Estimated by a model fitted to DFT

Crystal  Symmetry  System  Functional  Pair binding energy at total charge +3 [eV]
wurtzite GaN  P63mc  extra Co atom between lattice sites in the first coordination shell of Sn on the Ga sublattice  ML-estimated HSE06  -1.19